These calculated values have been blurred a little, so none is exact

According to approximate HSE06, a single O interstitial paired with Zr at a site normally held by Hf at nearest-neighbour distance in HfO2 (Pca21) has a binding energy (positive if they attract) (Zr_Hf(0) + O_i(-2) → Zr_Hf–O_i(-2)) of 0.12 eV.
At the approximate HSE06 level, Al on Si's site next to N on O's site in zircon, ZrSiO4 (remark: Al_Si–N_O(+6) has rearranged away from the named sites; Al_Si–N_O(+6) may not be converged; N_O(+5) can rearrange into a lower defect; N_O(+5) may not be converged; the host may rearrange around N_O(+5)) shows a binding energy of the pair in charge state +6 of 5.59 eV.
According to approximate HSE06, the nearest-neighbour pair of Al occupying one Si site and the B_Si substitutional defect in 3C-SiC (F-43m) has a binding energy (positive if they attract) (Fermi level at the conduction band's bottom) of -0.72 eV.
According to approximate HSE06, a nearest-neighbor pair of zinc on the gallium site and nitrogen in place of one phosphorus atom in zinc-blende GaP (F-43m) has a binding energy for all-neutral constituents of -0.2 eV.